All results below come from a machine-learned surrogate that estimates what the named method would give; none is a calculation or measurement. Some random noise has been added.

Here the pairwise binding energy for one As atom in place of a host Ti atom in the first coordination shell of the P_O substitutional defect in rutile TiO2 (remark: all defects neutral) is given by ML-estimated HSE06 as 2.3 eV.
Turning to CeO2 containing the Si-on-O substitution and the C_O substitutional defect as nearest neighbours, the ML-estimated HSE06 pairing energy (isolated neutral defects minus neutral pair, positive if bound) amounts to about 2.16 eV.
As for the Li/Si(001) interface with one Mg atom in place of a host Si atom (remark: an idealized interface), the segregation energy (negative when the best interface site is more stable than a site inside the semiconductor) with ML-estimated r2SCAN comes out at -2.4 eV.
We consider Pt at an interstitial site trapped by a complex of one vacancy and two S on adjoining lattice sites in silicon, for which the ML-estimated HSE06 interstitial trapping energy (energy before capture minus energy after, neutral charge states throughout) is 2.9 eV.
When BaO-ended cubic perovskite-type BaSnO3(001) covered first with a sheet density of 4.9e14 N atoms per cm² and then with Ru(0001) (remark: not checked against measurements) is treated with ML-estimated r2SCAN, the relaxed separation energy per unit area is 0.4 J/m².
For the Y-on-Si substitution with substitutional As as its nearest neighbour in silicon, the binding energy (neutral pair relative to its separate neutral parts, positive if bound) expected from ML-estimated HSE06 is about 1.9 eV.
Next is the nearest-neighbour configuration of Sr at a site normally held by Ge and a single Co interstitial in SiGe, where ML-estimated HSE06 puts the neutral-state binding energy at about 2.3 eV.
Property: work of separation; system: Y(0001) in contact with Mo-ended Mo2B(001) (CuAl2 structure) across an interface containing 1.1e15 O atoms per square centimetre (remark: not checked against measurements); ML-estimated r2SCAN value: 1.0 J/m².
Here the segregation energy per dopant atom for one Ru atom in an interstitial position at an interface site in the NbGe2/Si(111) stack (remark: an idealized interface) is given by ML-estimated r2SCAN as about -2.4 eV.
If ML-estimated HSE06 is used for the Ge3BiV cluster in silicon (remark: all defects neutral), the resulting total cluster binding energy is 3.7 eV.
